Approximate values from a learned model (not calculations)

[ML-r2SCAN+rVV10 with HSE06 band edges] 1L MoS2 in contact with Sb(0001) (remark: this method failed a lab check): barrier height Φ_Bn = 0.21 eV
[ML-r²SCAN] intermetallic LaZr2Pt in P4_2/n, (001) slab: surface energy γ = 1.25 J/m^2